Learned estimates of DFT results for real and hypothetical materials:

| Crystal | Method | Remark | Density [g/cm³] |
|---|---|---|---|
| melt-quenched amorphous Si–Hf–Te–O (20.3 at.% Si, 7.3 at.% Hf, 5.7 at.% Te and 66.7 at.% O) | ML-r2SCAN+rVV10 | a learned potential made the glass | 4.2 |